The following values are all machine-learning estimates of the named functional's results, rather than calculations or measurements. Some random noise has been added.

Estimated defect-pair binding energy for zinc-blende InP in which a vacancy on the P sublattice has captured an interstitial O atom (remark: all defects neutral) (ML-estimated HSE06): 3.07 eV.
Question: For Br on the O sublattice immediately neighbouring Pt at an interstitial site in La2O3 (P-3m1) (remark: all defects neutral), what is the pair binding energy in ML-estimated HSE06? Answer: about 0.97 eV.
In ML-estimated HSE06, the binding energy (energy released when two neutral defects form a neutral pair) associated with the Fe interstitial as a nearest neighbour of one Ru atom in an interstitial position in ZnO is 1.94 eV.
In this work, the defect-pair binding energy (all species neutral, positive for attraction) for one F atom in place of a host C atom immediately neighbouring one vanadium atom in place of a host Si atom in SiC (F-43m) at the ML-estimated HSE06 level is 1.2 eV.
The ML-estimated HSE06 binding energy (separated minus paired, all defects neutral) for a defect pair in orthorhombic Si2N2O with the C-on-O substitution next to interstitial Fe is 5.29 eV.
In the case of the nearest-neighbour configuration of the Ag interstitial and S on the O sublattice in α-Al2O3, the binding energy (cost of moving the two defects far apart, all species neutral) from ML-estimated HSE06 is 0.20 eV.
According to ML-estimated HSE06, the pair binding energy for a pair of adjacent defects in ZnS comprising the Al interstitial and a single Ti interstitial (remark: all defects neutral) equals about 1.8 eV.
Entry for the first-neighbour pair formed by interstitial N and the Cr_i defect in zinc-blende ZnTe: ML-estimated HSE06 neutral binding energy (referenced to the two isolated neutral defects, positive if pairing is favoured) = about 4.4 eV.
ML-estimated HSE06 | a single Sr atom replacing La and a single Mo atom replacing La side by side in LaAlO3 | neutral complex binding energy | 0.61 eV
